The following values are all machine-learning estimates of the named functional's results, rather than calculations or measurements. Some random noise has been added.

ML-estimated r2SCAN dopant segregation energy (best interface site relative to the semiconductor interior, negative if the interface is preferred) for a single B interstitial at the boundary between SiGe(110) and a film of Mo3Ge (remark: an idealized interface): -4.11 eV.
For the best-site segregation energy (interface minus semiconductor interior) for a substitutional Te atom sitting between the amorphous Y2Zr2O7 film and the Si3Ge(001) surface (remark: an idealized interface; a learned potential made the glass), the ML-estimated r2SCAN value is about -1.15 eV.
Using ML-estimated r2SCAN, we find that the solute segregation energy (energy with the dopant at its preferred interface site less that with it in the semiconductor) for one Ti atom in an interstitial position at the interface of Pt3Si on Ge(001) (remark: an idealized interface) is about -2.60 eV.
System: an extra N atom between lattice sites at the boundary between SiGe(001) and a film of Pd (remark: an idealized interface); functional: ML-estimated r2SCAN; bulk-to-interface segregation energy: -1.8 eV.
ML-estimated r2SCAN puts the bulk-to-interface transfer energy (dopant energy at the best interface site minus that in the semiconductor) for a substitutional As atom at the Si(001) face beneath a layer of Nb (remark: an idealized interface) at -0.76 eV.
Turning to Mo (bcc) on Ge(110) with a single Zn atom replacing Ge at the interface (remark: an idealized interface), the ML-estimated r2SCAN interfacial segregation energy (energy at the preferred interface site, taking the semiconductor interior as zero) amounts to about -1.3 eV.
With the ML-estimated r2SCAN functional, the segregation energy (negative when the best interface site is more stable than a site inside the semiconductor) for NbPt2 on Si(110) with Al on a host lattice site at the interface (remark: an idealized interface) works out to about -2.13 eV.
In the ML-estimated r2SCAN description of Ag on Ge(001) with Si occupying one Ge site at the interface (remark: an idealized interface), the segregation energy (dopant energy at the best interface site minus that inside the semiconductor) is 0.0 eV.
